Ni15As2Ir3Se16 (#8) was studied in ML-r2SCAN+rVV10, where its plasma frequency equals 1.9 eV.

Within ML-r2SCAN, Ga3ZnPt12 (#123) is found to have a plasma frequency of 4.3 eV.